1. NiMnO3 (space group R-3): ML-r2SCAN incompressibility 211 GPa
2. MgV3(SO4)6 (space group P21/c): ML-r2SCAN+U formation enthalpy -1.89 eV atom⁻¹